Surrogate-model predictions

Ti₅Te₄(110) [I4/m]/BaGeF₆(10-10) [R-3m] junction; ML-estimated r2SCAN+rVV10 (remark: this method failed a lab check: work of separation); work of separation 0.41 J/m²
Al(100) [Fm-3m]/Cu₂ZnSnSe₄(100) [I-4] junction; ML-estimated r2SCAN+rVV10 (remark: this method failed a lab check: work of separation); work of separation 1.38 J/m²
CoPt(001) [P4/mmm]/SnSe(010) [Cmcm] junction; ML-estimated r2SCAN+rVV10 (remark: this method failed a lab check: work of separation); work of separation 2.18 J/m²
K(110) on OsB₂(110); ML-estimated r2SCAN+rVV10 (remark: this method has passed no lab check, and failed one on pairs that react); work of separation 1.4 J/m²
Bi₂O₂Te(112) [I4/mmm]/SrZnO₂(001) [Pnma] junction; ML-estimated r2SCAN+rVV10; work of separation 1.34 J/m²
TiSi₂(111) [Fddd]/Gd₂BiO₂(101) [I4/mmm] junction; ML-estimated r2SCAN+rVV10; work of separation 1.32 J/m²
LaPb₃(110) [Pm-3m]/PrMg(111) [Pm-3m] junction; ML-estimated r2SCAN+rVV10; work of separation 1.88 J/m²
Pt(111) [Fm-3m]/MgAl₂O₄(111) [Fd-3m] junction; ML-estimated r2SCAN+rVV10 (remark: this method failed a lab check: work of separation); work of separation 2.37 J/m²
Zr₂InN(0001) [P6₃/mmc]/Ti₂O₃(0001) [R-3c] junction; ML-estimated r2SCAN+rVV10; work of separation 2.14 J/m²
Fm-3m TiN(100) on Pm-3m YMg(110); ML-estimated r2SCAN+rVV10; work of separation 1.85 J/m²
Ru(10-10) [P6₃/mmc]/BiSe₂(10-1) [C2/m] junction; ML-estimated r2SCAN+rVV10 (remark: this method failed a lab check: work of separation); work of separation 2.92 J/m²
Gd₂BiO₂(103) [I4/mmm]/Ba₂BiSbO₆(11-20) [R-3] junction; ML-estimated r2SCAN+rVV10 (remark: this method failed a lab check: work of separation); work of separation 1.33 J/m²